CuPd(110)/BaSO4(100) | ML-r2SCAN+rVV10 with HSE06 band edges | Φ_Bn: 3.7 eV
Pb(111)/La2SiO5(−101) | ML-r2SCAN+rVV10 with HSE06 band edges | Φ_Bn: 2.8 eV
RuAl(110)/K-terminated KMgF3(001) | ML-r2SCAN+rVV10 with HSE06 band edges | Φ_Bn: 4.9 eV
Cu(001)/InTaO4(010) | ML-r2SCAN+rVV10 with HSE06 band edges | Φ_Bn: 1.9 eV
Al3Sc(111) on BaF2(110) (fluorite structure) | ML-r2SCAN+rVV10 with HSE06 band edges | Φ_Bn: 2.7 eV
Zr(0001) on HfSiO4(101) (zircon structure) | ML-r2SCAN+rVV10 with HSE06 band edges | Φ_Bn: 2.6 eV
TiAl(101) on HfO2(110) (polar orthorhombic hafnia structure) | ML-r2SCAN+rVV10 with HSE06 band edges | Φ_Bn: 1.8 eV
Os(0001)/AlPO4(10−12) | ML-r2SCAN+rVV10 with HSE06 band edges | Φ_Bn: 3.1 eV
Mo(110)/La2SiO5(100) | ML-r2SCAN+rVV10 with HSE06 band edges | Φ_Bn: 2.1 eV
Al3Sc(111)/LiNbO3(11−20) | ML-r2SCAN+rVV10 with HSE06 band edges | Φ_Bn: 0.6 eV
Ag(001) on BaWO4(101) (scheelite structure) | ML-r2SCAN+rVV10 with HSE06 band edges | Φ_Bn: 2.7 eV
Rh(111)/AlN(10−10) | ML-r2SCAN+rVV10 with HSE06 band edges | Φ_Bn: 3.4 eV
Cu(111) on SiO2(0001) (quartz structure) | ML-r2SCAN+rVV10 with HSE06 band edges | Φ_Bn: 2.6 eV
Zn(0001) on CuAlO2(01−12) (delafossite structure) | ML-r2SCAN+rVV10 with HSE06 band edges | Φ_Bn: 1.4 eV
Sb(0001)/MgAl2O4(001) | ML-r2SCAN+rVV10 with HSE06 band edges | Φ_Bn: 3.8 eV
Re(0001)/Nb2O5(111) | ML-r2SCAN+rVV10 with HSE06 band edges | Φ_Bn: 0.6 eV
NiAl(110)/LiTaO3(10−10) | ML-r2SCAN+rVV10 with HSE06 band edges | Φ_Bn: 1.1 eV
CuPd(110) on La-ended La2SiO5(010) (X1 oxyorthosilicate structure) | ML-r2SCAN+rVV10 with HSE06 band edges | Φ_Bn: 2.9 eV
Au(111) on SnO(001) (litharge structure) | ML-r2SCAN+rVV10 with HSE06 band edges | Φ_Bn: -0.3 eV
Na(110)/Y2Si2O7(111) | ML-r2SCAN+rVV10 with HSE06 band edges | Φ_Bn: 1.3 eV
Pd(111) on YVO4(110) (zircon structure) | ML-r2SCAN+rVV10 with HSE06 band edges | Φ_Bn: 0.8 eV
Os(0001)/Ta2O5(110) | ML-r2SCAN+rVV10 with HSE06 band edges | Φ_Bn: 1.9 eV
RuAl(110)/BiOCl(001) | ML-r2SCAN+rVV10 with HSE06 band edges | Φ_Bn: -0.1 eV
Al(111) on LaGaO3(010) (orthorhombic perovskite structure) | ML-r2SCAN+rVV10 with HSE06 band edges | Φ_Bn: 1.9 eV